Learned estimates of DFT results for possibly hypothetical materials

[ML-r2SCAN+rVV10] La₂Zr₂O₇(110) covered by Li₃As(10-10) (remark: this method failed a lab check): work of separation = 0.88 J/m²
[ML-r²SCAN] MgAl2HfO6 (Pbcn): formation energy = -3.34 eV/atom
[ML-r2SCAN+U+rVV10] yttrium copper oxide YCuO₃ (Pbcm, no. 57): effective hole mass = 2.81 m_0
[ML-HSE] YIn2N3 (P-3m1): estimated band gap = 2.03 eV
[ML-r²SCAN] yttrium hafnium oxide Y₂HfO₅ (Cmcm, no. 63): electronic contribution to the dielectric constant from r2SCAN = 3.59
[ML-r²SCAN] RhPdCu2 (Fm-3m), (100) surface: r²SCAN adsorption energy of CO = -2.21 eV
[ML-r2SCAN+rVV10] Si15H11Br2CuBi2Pt (P-1): electron effective mass = 0.55 m_0
[ML-r2SCAN+rVV10 with HSE06 band edges] Mg3HgSe4 (Pmn21), Li on Mg's site (remark: further charges may be stable): acceptor ionization energy (0/-) = 0.66 eV
[ML-r2SCAN with HSE06's shift] glassy Ge₀.₅₂S₀.₄₈ (remark: a learned potential made the glass; this method failed a lab check): estimated E_Tauc = 0.82 eV
[ML-r2SCAN with hybrid band edges] amorphous Ir₀.₆Sr₀.₄O₁.₆ gate dielectric on GaN (remark: a learned potential made the glass; this method failed a lab check): conduction-edge offset (insulator relative to the semiconductor) = 1.18 eV
[ML-HSE06 + spin-orbit coupling] Si0.75Ge0.25/Si0.8125Ge0.1875 on Si0.75Ge0.25(001) (remark: this method failed a lab check): CBO (second layer − the first layer) = -0.05 eV
[ML-HSE06 + spin-orbit coupling] GaAs–InₓGa₁₋ₓP (x = 0.75) heterointerface on In₀.₃₁₂₅Ga₀.₆₈₇₅As(110) (remark: this method failed a lab check): CBO (second layer − the first layer) = 0.19 eV
[ML-r²SCAN] Zr3Sc4FeI3O21 (R-3): bulk modulus B0 = 138 GPa
[ML-r²SCAN] RbLa₂Ti₂PO₁₀(101) surface (P4mm, no. 99): γ_surf = 0.84 J/m²
[ML-PBEsol, from the Fermi surface] intermetallic LiScHg (Pnma, no. 62): average plasma frequency = 2.59 eV
[ML-r²SCAN] K₂ZnO(O₂) (Cmc2₁, no. 36), (100) surface: E_vac − E_VBM = 2.95 eV